Estimated by a model fitted to DFT

| crystal | method | remark | result |
|---|---|---|---|
| cubic Ti₂C(100) deposited on orthorhombic CaBr₂(010) | estimated r2SCAN+rVV10 | this method failed a lab check: work of separation | work of separation per unit area 0.6 J/m² |
| P42/n Nb3Si(100) on I4/mcm CuAl2(101) | estimated r2SCAN+rVV10 | - | work of separation per unit area 3.4 J/m² |
| cubic NdMg₂(111) deposited on cubic BP(111)B | estimated r2SCAN+rVV10 | this method failed a lab check: work of separation | work of separation per unit area 2.9 J/m² |
| orthorhombic Cu₂HgSiSe₄(010) deposited on orthorhombic Ag₃PSe₄(010) | estimated r2SCAN+rVV10 | - | work of separation per unit area 0.5 J/m² |
| cubic Mo(110) deposited on orthorhombic Ti₆Ge₅(110) | estimated r2SCAN+rVV10 | - | work of separation per unit area 4.3 J/m² |
| hexagonal ZrTe(101̄0) deposited on tetragonal CaHCl(001) | estimated r2SCAN+rVV10 | this method failed a lab check: work of separation | work of separation per unit area 0.4 J/m² |
| cubic LiGa(110) deposited on tetragonal PbTiO₃(100) | estimated r2SCAN+rVV10 | this method failed a lab check: work of separation | work of separation per unit area 1.2 J/m² |
| K(110)/MoN(101̄0) (δ-MoN structure) stack | estimated r2SCAN+rVV10 | this method has passed no lab check, and failed one on pairs that react | interface separation energy 1 J/m² |
| hexagonal K₃Bi(101̄1) deposited on rhombohedral Tl₂O(0001) | estimated r2SCAN+rVV10 | - | work of separation per unit area 0.4 J/m² |
| cubic BP(111)B deposited on cubic GaN(111)A | estimated r2SCAN+rVV10 | - | work of separation per unit area 4.9 J/m² |
| cubic Mo(110) deposited on trigonal CaIr₂P₂(0001) | estimated r2SCAN+rVV10 | this method failed a lab check: work of separation | work of separation per unit area 3.6 J/m² |
| orthorhombic Ru₅Si₃(110) deposited on rhombohedral AlF₃(101̄4) | estimated r2SCAN+rVV10 | this method failed a lab check: work of separation | work of separation per unit area 0.6 J/m² |
| cubic CoSi₂(110) deposited on orthorhombic LaGaO₃(001) | estimated r2SCAN+rVV10 | this method failed a lab check: work of separation | work of separation per unit area 1.8 J/m² |
| cubic Rh(110) deposited on cubic Ba₃SnO(110) | estimated r2SCAN+rVV10 | - | work of separation per unit area 2.1 J/m² |
| hexagonal Er(101̄0) deposited on tetragonal CoPt(101) | estimated r2SCAN+rVV10 | - | work of separation per unit area 4 J/m² |
| hexagonal Zr₂InN(0001) deposited on cubic RuAl(111) | estimated r2SCAN+rVV10 | - | work of separation per unit area 4.9 J/m² |
| cubic Ge(111) deposited on rhombohedral Bi₂GeTe₄(0001) | estimated r2SCAN+rVV10 | - | work of separation per unit area 0.6 J/m² |
| I4/mmm CaO2(001) on P213 OsSi(100) | estimated r2SCAN+rVV10 | - | work of separation per unit area 5 J/m² |
| hexagonal Ru₂B₃(101̄0) deposited on orthorhombic CuSe₂(010) | estimated r2SCAN+rVV10 | - | work of separation per unit area 1.8 J/m² |
| cubic Ta(110) deposited on orthorhombic AgCuS(100) | estimated r2SCAN+rVV10 | this method failed a lab check: work of separation | work of separation per unit area 3.1 J/m² |
| P21/c MoO2(10-1) on P63/mmc Ta2GaC(0001) | estimated r2SCAN+rVV10 | - | work of separation per unit area 4.1 J/m² |
| tetragonal TiAl₃(001) deposited on cubic K(111) | estimated r2SCAN+rVV10 | - | work of separation per unit area 1 J/m² |
| rhombohedral MoB₂(101̄4) deposited on orthorhombic TiB(101) | estimated r2SCAN+rVV10 | - | work of separation per unit area 5.7 J/m² |
| Fd-3m Pd13Te3(100) on Fm-3m PbTe(100) | estimated r2SCAN+rVV10 | this method failed a lab check: work of separation | work of separation per unit area 1.5 J/m² |